Surrogate-model predictions

| Crystal | Functional | Remark | Work of interfacial separation [J m⁻²] |
|---|---|---|---|
| SrGa₄(101) grown on α-W(100) | surrogate r2SCAN+rVV10 | - | 3.82 |
| CoSn₂(100) grown on ZrSe₃(001) | surrogate r2SCAN+rVV10 | this method failed a lab check: work of separation | 0.5 |
| YRh₂(110) grown on InAs(110) | surrogate r2SCAN+rVV10 | this method failed a lab check: work of separation | 2.33 |
| Pnma NiGe(101) on R-3m KLuS2(10-14) | surrogate r2SCAN+rVV10 | this method failed a lab check: work of separation | 1.01 |
| MgPd(111) grown on ThIr₅(0001) | surrogate r2SCAN+rVV10 | - | 3.7 |
| ScB₁₂(111) grown on PdCu₃(111) | surrogate r2SCAN+rVV10 | - | 4.2 |
| Ge(111) grown on Ag₂BaSnS₄(100) | surrogate r2SCAN+rVV10 | - | 1.18 |
| SnS₂(0001) grown on AlN(0001)A | surrogate r2SCAN+rVV10 | - | 1 |